Q: What does ML-r2SCAN meta-GGA give for InCuTeS (R3m, no. 160) (remark: probably metallic, and in good metals electrons carry most of the heat)?
A: The minimum lattice thermal conductivity is 0.472 W/(m K).